Compound	Space group	Method	Longitudinal sound velocity [km s⁻¹]
Fr9Al13ZnO25	P21/c	ML-r2SCAN meta-GGA	4.3
BaGa4SiZn2	P4/mmm	ML-r2SCAN meta-GGA	4.3
CoTi4Zn3	Pmmm	ML-r2SCAN meta-GGA	5.7
AgBr4Ca2I4Sn	P-3m1	ML-r²SCAN+rVV10	2.5
Ga2NbPdSc4	R-3m	ML-r2SCAN meta-GGA	5.2
La4N3	R-3m	ML-r²SCAN+rVV10	4.0
B4GePt	Cmmm	ML-r2SCAN meta-GGA	6.2
Er7In7Nb4Ni7Si3	Pnma	ML-r2SCAN meta-GGA	4.6
FePt2V3	P4/mmm	ML-r2SCAN meta-GGA	5.2
As6O24SnTa2Ti	P-3	ML-r2SCAN meta-GGA	4.7
C3Hf2Ta	Immm	ML-r2SCAN meta-GGA	6.5
N8Si5Sr2	Cc	ML-r²SCAN+rVV10	8.8
Co3W	P-3m1	ML-r2SCAN meta-GGA	5.6
Al3CaFe3Zr3	Cmmm	ML-r2SCAN meta-GGA	5.5
In5Ir3La6Y6	Fm-3m	ML-r2SCAN meta-GGA	3.6
GaSc2Sr	P4mm	ML-r2SCAN meta-GGA	4.5
Ta2ZrTe4	C2/m	ML-r2SCAN meta-GGA	3.8
Y3Co2HgSb3	Pmm2	ML-r2SCAN meta-GGA	4.3
WCoP2	Pmc21	ML-r2SCAN meta-GGA	6.3
Co5CrS8	Pm	ML-r2SCAN meta-GGA	6.1
AgCr	P4/mmm	ML-r2SCAN meta-GGA	4.3
Cu3Ga2Mg4Th3	C2	ML-r2SCAN meta-GGA	4.1
C2CoMn4Zn	P-6m2	ML-r2SCAN meta-GGA	6.4
AuGa3V12	Pmmm	ML-r2SCAN meta-GGA	5.8
AlMg5Y4	C2/m	ML-r2SCAN meta-GGA	5.1
YZn3	P4/nmm	ML-r2SCAN meta-GGA	4.4
Ca2CrTiO6	C2/m	ML-r²SCAN+U	8.8
Au6Nb6Sr	P6/mmm	ML-r2SCAN meta-GGA	4.2
Fe2MnMo3Ti3Zn12	F-43m	ML-r2SCAN meta-GGA	5.6
YSiSe3	P21/c	ML-r2SCAN meta-GGA	4.0
Au3Pd2Sn3	P-62m	ML-r2SCAN meta-GGA	3.4
LaMn2Ni3	P6/mmm	ML-r2SCAN meta-GGA	5.0